Estimates for ideal, clean interfaces

Zn(0001) on W2B(101) (CuAl2 structure) by ML-predicted r2SCAN+rVV10 (remark: this method has passed no lab check, and failed one on pairs that react) => separation work 3.18 J/m²
hexagonal Ti3AlC2(0001)/tetragonal CsAgO(110) junction by ML-predicted r2SCAN+rVV10 (remark: this method failed a lab check: work of separation) => ideal work of separation (W_sep) 3.3 J/m²
cubic TiC(100)/tetragonal NbP(001) junction by ML-predicted r2SCAN+rVV10 => ideal work of separation (W_sep) 3.28 J/m²
orthorhombic V3B4(112)/hexagonal ZrNi3(10-10) junction by ML-predicted r2SCAN+rVV10 => ideal work of separation (W_sep) 4.48 J/m²
I4/mcm SrS2(112) on Imma NiFe2O4(100) [spinel (110)] by ML-predicted r2SCAN+rVV10 => ideal work of separation (W_sep) 1.28 J/m²
hexagonal Mg(0001)/monoclinic CaGa4O7(100) junction by ML-predicted r2SCAN+rVV10 (remark: this method failed a lab check: work of separation) => ideal work of separation (W_sep) 1.83 J/m²
P63/mmc Mg(10-11) on Fm-3m Co(111) by ML-predicted r2SCAN+rVV10 => ideal work of separation (W_sep) 2.66 J/m²
cubic PrCd(100)/tetragonal SrMoO4(001) junction by ML-predicted r2SCAN+rVV10 (remark: this method failed a lab check: work of separation) => ideal work of separation (W_sep) 2.28 J/m²
cubic Pd(100)/hexagonal WC(10-10) junction by ML-predicted r2SCAN+rVV10 => ideal work of separation (W_sep) 4.24 J/m²
cubic Pd13Te3(100)/tetragonal PdS(001) junction by ML-predicted r2SCAN+rVV10 (remark: this method failed a lab check: work of separation) => ideal work of separation (W_sep) 2.26 J/m²
cubic C(111)/orthorhombic TlAgTe(001) junction by ML-predicted r2SCAN+rVV10 => ideal work of separation (W_sep) 1.29 J/m²
cubic ScPd3(111)/orthorhombic LaBO3(011) junction by ML-predicted r2SCAN+rVV10 (remark: this method failed a lab check: work of separation) => ideal work of separation (W_sep) 1.45 J/m²
cubic DyH2(111)/monoclinic MnPS3(001) junction by ML-predicted r2SCAN+rVV10 (remark: this method failed a lab check: work of separation) => ideal work of separation (W_sep) 1.25 J/m²
tetragonal Ti5Te4(100)/cubic Ti3AlC(110) junction by ML-predicted r2SCAN+rVV10 => ideal work of separation (W_sep) 1.99 J/m²
Fm-3m Pd(100) on R-3m Bi2Te2Se(0001) by ML-predicted r2SCAN+rVV10 (remark: this method failed a lab check: work of separation) => ideal work of separation (W_sep) 1.58 J/m²
tetragonal TaBO4(110)/cubic Ge(111) junction by ML-predicted r2SCAN+rVV10 => ideal work of separation (W_sep) 0.64 J/m²